According to ML-r2SCAN+rVV10, AgMgSn2Te4 (space group P2/m) has an ε_2 at 633 nm of 15.7.
At the ML-DFT-r2SCAN level, Cd1 Pd1 Zr4 (space group No. 10) shows a DOS at E_F of 0.68 per eV per atom.